# Learned estimates of DFT results for known or invented materials (not first-principles results)

[ML-DFT-r2SCAN] Y8AgAl7O24 (yttrium silver aluminum oxide) (space group P21/c): predicted bandgap = 0.91 eV
[ML-r2SCAN+rVV10 with HSE06 band edges] cubic GaN (111)A with a cubic Mo (100) overlayer (remark: this method failed a lab check): barrier height ΦBn = 1.04 eV
[ML-DFT-r2SCAN] Ti-Ni-Zn-Al compound TiNi4Zn2Al (space group P4/mmm), (101) surface: E_surf = 2.13 J m-2
[ML-r2SCAN with hybrid band edges] film of AlS0.6N0.6 on GaN (remark: a learned potential made the glass; this method failed a lab check): conduction band discontinuity (barrier for electrons) = 1.43 eV
[ML-r2SCAN+rVV10] Rb4HfS4 (rubidium hafnium sulfide) (space group I-42m), (103) surface, from the bulk band edges: valence band maximum below the vacuum level = 3.87 eV
[ML-HSE06, on the structure from r2SCAN] C4S2F12 (space group P21/c): optical dielectric constant ε∞ calculated with HSE06 = 2.12
[ML-r2SCAN+rVV10 with HSE06 band edges] ordered MgBr0.5Cl1.5 (space group R-3m), point defect H_{i} (remark: further charges may be stable): acceptor level (0/−1) above Ev = 3.85 eV
[ML-DFT-r2SCAN] Ta2V4O15 (space group P4/n): bulk modulus K = 40.4 GPa
[ML-DFT-r2SCAN] ordered Sn0.25Ge0.75S (space group R3m), (11-20) surface: r2SCAN-calculated hydrogen adsorption energy ΔE_H = 0.63 eV
[ML-DFT-r2SCAN] CuBiO4 (copper bismuth oxide) (space group Pnc2), (010) surface: E_surf = 0.67 J m-2
[ML-DFT-r2SCAN] glassy Nb-Se-As-Au (24 at.% Se, 15 at.% As and 9 at.% Au, balance Nb) (remark: a learned potential made the glass): static dielectric constant = 18.8
[an ML model of the study of adsorption in HSE06+D4 (starting from r2SCAN's structures)] CaPd3P2 (calcium palladium phosphide) (space group C2/m), (001) surface: ΔE_S* (HSE06+D4) = -1.79 eV